# Neural-network predictions

Crystal & Functional & Remark & Result \\
\hline
interface between a-AlN and 4H-SiC & ML-r²SCAN with hybrid band edges & a learned potential made the glass; this method failed a lab check & E$_{c}$(AlN) - E$_{c}$(4H-SiC) 0.23 eV \\
interface between a-DyGaO$_{3}$ and GaAs & ML-r²SCAN with hybrid band edges & a learned potential made the glass; this method failed a lab check; 4f levels left out & E$_{c}$(DyGaO$_{3}$) - E$_{c}$(GaAs) 1.05 eV \\
interface between a-Pr$_{2}$O$_{3}$ and InAlAs$_{2}$ & ML-r²SCAN with hybrid band edges & a learned potential made the glass; this method failed a lab check; 4f levels left out & E$_{c}$(Pr$_{2}$O$_{3}$) - E$_{c}$(InAlAs$_{2}$) 1.59 eV \\
interface between a-Al$_{0.7}$Y$_{0.3}$O$_{1.09}$N$_{0.27}$ and GaN & ML-r²SCAN with hybrid band edges & a learned potential made the glass; this method failed a lab check & E$_{c}$(Al$_{0.7}$Y$_{0.3}$O$_{1.09}$N$_{0.27}$) - E$_{c}$(GaN) 1.76 eV \\
amorphous Nb0.7Ta0.3O2.5 on 4H-SiC & ML-r²SCAN with hybrid band edges & a learned potential made the glass; this method failed a lab check & E$_{c}$(Nb$_{0.7}$Ta$_{0.3}$O$_{2.5}$) - E$_{c}$(4H-SiC) -0.09 eV \\
interface between a-Mg$_{0.5}$Si$_{0.5}$O$_{1.09}$N$_{0.27}$ and Ge & ML-r²SCAN with hybrid band edges & a learned potential made the glass; this method failed a lab check & E$_{c}$(Mg$_{0.5}$Si$_{0.5}$O$_{1.09}$N$_{0.27}$) - E$_{c}$(Ge) 3.11 eV \\
interface between a-Lu$_{0.7}$Zr$_{0.3}$O$_{1.2}$N$_{0.3}$ and GaN & ML-r²SCAN with hybrid band edges & a learned potential made the glass; this method failed a lab check & E$_{c}$(Lu$_{0.7}$Zr$_{0.3}$O$_{1.2}$N$_{0.3}$) - E$_{c}$(GaN) 1.16 eV \\
interface between a-B$_{0.9}$Ti$_{0.1}$O$_{1.13}$N$_{0.28}$ and GaAs & ML-r²SCAN with hybrid band edges & a learned potential made the glass; this method failed a lab check & E$_{c}$(B$_{0.9}$Ti$_{0.1}$O$_{1.13}$N$_{0.28}$) - E$_{c}$(GaAs) 2.55 eV \\
interface between a-Ti$_{0.6}$Zn$_{0.4}$O$_{1.6}$ and monolayer WSe$_{2}$ & ML-r²SCAN with hybrid band edges & a learned potential made the glass; this method failed a lab check & E$_{c}$(Ti$_{0.6}$Zn$_{0.4}$O$_{1.6}$) - E$_{c}$(WSe$_{2}$) 0.40 eV \\
interface between a-Ge$_{0.9}$Nb$_{0.1}$O$_{2.05}$ and 4H-SiC & ML-r²SCAN with hybrid band edges & a learned potential made the glass; this method failed a lab check & E$_{c}$(Ge$_{0.9}$Nb$_{0.1}$O$_{2.05}$) - E$_{c}$(4H-SiC) 0.26 eV \\
amorphous In0.6Si0.4O1.46N0.16 on Ge & ML-r²SCAN with hybrid band edges & a learned potential made the glass; this method failed a lab check & E$_{c}$(In$_{0.6}$Si$_{0.4}$O$_{1.46}$N$_{0.16}$) - E$_{c}$(Ge) 0.45 eV \\
interface between a-Ge$_{0.5}$Ta$_{0.5}$O$_{1.93}$N$_{0.21}$ and GaN & ML-r²SCAN with hybrid band edges & a learned potential made the glass; this method failed a lab check & E$_{c}$(Ge$_{0.5}$Ta$_{0.5}$O$_{1.93}$N$_{0.21}$) - E$_{c}$(GaN) 1.31 eV \\
interface between a-SiZrO$_{4}$ and Si & ML-r²SCAN with hybrid band edges & a learned potential made the glass; this method failed a lab check & E$_{c}$(SiZrO$_{4}$) - E$_{c}$(Si) 1.76 eV \\
interface between a-Hf$_{0.6}$Tb$_{0.4}$O$_{1.8}$ and 4H-SiC & ML-r²SCAN with hybrid band edges & a learned potential made the glass; this method failed a lab check; 4f levels left out & E$_{c}$(Hf$_{0.6}$Tb$_{0.4}$O$_{1.8}$) - E$_{c}$(4H-SiC) 0.54 eV \\
amorphous Pr0.9Lu0.1O0.91N0.39 on GaN & ML-r²SCAN with hybrid band edges & a learned potential made the glass; this method failed a lab check; 4f levels left out & E$_{c}$(Pr$_{0.9}$Lu$_{0.1}$O$_{0.91}$N$_{0.39}$) - E$_{c}$(GaN) 0.48 eV \\
amorphous Nb0.8Pr0.2O2.3 on SiGe3 & ML-r²SCAN with hybrid band edges & a learned potential made the glass; this method failed a lab check; 4f levels left out & E$_{c}$(Nb$_{0.8}$Pr$_{0.2}$O$_{2.3}$) - E$_{c}$(SiGe$_{3}$) 1.02 eV \\
amorphous Al0.5Be0.5O1.07N0.12 on monolayer MoS2 & ML-r²SCAN with hybrid band edges & a learned potential made the glass; this method failed a lab check & E$_{c}$(Al$_{0.5}$Be$_{0.5}$O$_{1.07}$N$_{0.12}$) - E$_{c}$(MoS$_{2}$) 2.88 eV \\
interface between a-TaO$_{2.14}$N$_{0.24}$ and Si & ML-r²SCAN with hybrid band edges & a learned potential made the glass; this method failed a lab check & E$_{c}$(Ta$_{1}$O$_{2.14}$N$_{0.24}$) - E$_{c}$(Si) 0.48 eV \\
interface between a-B$_{0.8}$Sn$_{0.2}$O$_{1.6}$ and GaN & ML-r²SCAN with hybrid band edges & a learned potential made the glass; this method failed a lab check & E$_{c}$(B$_{0.8}$Sn$_{0.2}$O$_{1.6}$) - E$_{c}$(GaN) 1.93 eV \\
interface between a-Sc$_{0.7}$Si$_{0.3}$O$_{1.2}$N$_{0.3}$ and GaN & ML-r²SCAN with hybrid band edges & a learned potential made the glass; this method failed a lab check & E$_{c}$(Sc$_{0.7}$Si$_{0.3}$O$_{1.2}$N$_{0.3}$) - E$_{c}$(GaN) 2.05 eV \\
amorphous Y0.7La0.3O1.09N0.27 on GaN & ML-r²SCAN with hybrid band edges & a learned potential made the glass; this method failed a lab check & E$_{c}$(Y$_{0.7}$La$_{0.3}$O$_{1.09}$N$_{0.27}$) - E$_{c}$(GaN) 0.99 eV \\
amorphous Pr1O0.6N0.6 on monolayer WSe2 & ML-r²SCAN with hybrid band edges & a learned potential made the glass; this method failed a lab check; 4f levels left out & E$_{c}$(Pr$_{1}$O$_{0.6}$N$_{0.6}$) - E$_{c}$(WSe$_{2}$) 1.40 eV \\
interface between a-La$_{0.6}$Zr$_{0.4}$O$_{1.46}$N$_{0.16}$ and 4H-SiC & ML-r²SCAN with hybrid band edges & a learned potential made the glass; this method failed a lab check & E$_{c}$(La$_{0.6}$Zr$_{0.4}$O$_{1.46}$N$_{0.16}$) - E$_{c}$(4H-SiC) 0.24 eV \\
amorphous Ba0.7Si0.3O1.3 on GaSb & ML-r²SCAN with hybrid band edges & a learned potential made the glass; this method failed a lab check & E$_{c}$(Ba$_{0.7}$Si$_{0.3}$O$_{1.3}$) - E$_{c}$(GaSb) 2.20 eV \\
interface between a-Ti$_{0.6}$Hf$_{0.4}$O$_{1.71}$N$_{0.19}$ and GaN & ML-r²SCAN with hybrid band edges & a learned potential made the glass; this method failed a lab check & E$_{c}$(Ti$_{0.6}$Hf$_{0.4}$O$_{1.71}$N$_{0.19}$) - E$_{c}$(GaN) 0.67 eV \\
interface between a-Al$_{0.9}$Ta$_{0.1}$O$_{1.6}$ and monolayer MoSe$_{2}$ & ML-r²SCAN with hybrid band edges & a learned potential made the glass; this method failed a lab check & E$_{c}$(Al$_{0.9}$Ta$_{0.1}$O$_{1.6}$) - E$_{c}$(MoSe$_{2}$) 1.78 eV \\
interface between a-Al$_{0.7}$Y$_{0.3}$O$_{1.5}$ and Si & ML-r²SCAN with hybrid band edges & a learned potential made the glass; this method failed a lab check & E$_{c}$(Al$_{0.7}$Y$_{0.3}$O$_{1.5}$) - E$_{c}$(Si) 1.66 eV \\
interface between a-Ge$_{0.9}$Ti$_{0.1}$O$_{1.1}$ and 4H-SiC & ML-r²SCAN with hybrid band edges & a learned potential made the glass; this method failed a lab check & E$_{c}$(Ge$_{0.9}$Ti$_{0.1}$O$_{1.1}$) - E$_{c}$(4H-SiC) 0.18 eV \\
interface between a-Ge$_{0.8}$Si$_{0.2}$O$_{2}$ and monolayer MoSe$_{2}$ & ML-r²SCAN with hybrid band edges & a learned potential made the glass; this method failed a lab check & E$_{c}$(Ge$_{0.8}$Si$_{0.2}$O$_{2}$) - E$_{c}$(MoSe$_{2}$) 0.67 eV \\
amorphous Sc0.9Zn0.1O1.45 on monolayer MoTe2 & ML-r²SCAN with hybrid band edges & a learned potential made the glass; this method failed a lab check & E$_{c}$(Sc$_{0.9}$Zn$_{0.1}$O$_{1.45}$) - E$_{c}$(MoTe$_{2}$) 2.27 eV \\
interface between a-Zn$_{0.9}$Zr$_{0.1}$O$_{1.1}$ and monolayer WSe$_{2}$ & ML-r²SCAN with hybrid band edges & a learned potential made the glass; this method failed a lab check & E$_{c}$(Zn$_{0.9}$Zr$_{0.1}$O$_{1.1}$) - E$_{c}$(WSe$_{2}$) 0.01 eV \\
interface between a-Si$_{0.6}$P$_{0.4}$O$_{2.2}$ and Si & ML-r²SCAN with hybrid band edges & a learned potential made the glass; this method failed a lab check & E$_{c}$(Si$_{0.6}$P$_{0.4}$O$_{2.2}$) - E$_{c}$(Si) 3.41 eV \\